| compound | symmetry | case | functional | remark | transition level above valence band (0/-1) [eV] |
|---|---|---|---|---|---|
| Ag₂GaInTe₄ | I4̄, no. 82 | N_Te center | ML-DFT-HSE06 | further charges may be stable | 0.03 |
| BaBe₅O₆ | C2/m, no. 12 | Fe_Be center | ML-r²SCAN with HSE06 band edges | further charges may be stable | 5.01 |
| Li₂Zn₄O₅ | I4̄, no. 82 | Oᵢ center | ML-DFT-HSE06 | further charges may be stable | 2.51 |
| HfMo2O8 | P-31c | Nb on Hf's site | ML-r²SCAN+rVV10 with HSE06 band edges | further charges may be stable | 4.19 |
| Sr3B2S6 | C2/c | Be on B's site | ML-DFT-HSE06 | further charges may be stable | 0.67 |
| Ba₂MgAs₄ | Fdd2, no. 43 | Se_As center | ML-r²SCAN+rVV10 with HSE06 band edges | further charges may be stable | 0.78 |
| ordered Ga₀.₅Al₀.₅N | Pmc2₁, no. 26 | W_Al center | ML-DFT-HSE06 | further charges may be stable | 4.18 |
| Ca₄SnAs₄ | P2₁2₁2₁, no. 19 | Li_Ca center | ML-DFT-HSE06 | further charges may be stable | 0.04 |
| Cd₃TeS₂ | Fdd2, no. 43 | Sb_Te center | ML-r²SCAN+rVV10 with HSE06 band edges | further charges may be stable | 0.77 |
| BaAgSeF | P4/nmm | K on Ba's site | ML-r²SCAN with HSE06 band edges | further charges may be stable | 0.06 |
| BaSc2Ge3O10 | P21/m | Ba on Sc's site | ML-r²SCAN with HSE06 band edges | further charges may be stable | 1.50 |
| Al₂GeTe | I4̄2d, no. 122 | Ga_Ge center | ML-DFT-HSE06 | further charges may be stable | 0.13 |